Approximate values from a learned model for possibly hypothetical materials (not first-principles results).

With ML-r2SCAN shifted to the HSE06 gap, we obtain for LiMg(SO4)Cl (P1) an onset of direct absorption at 10 per μm of 8.5 eV.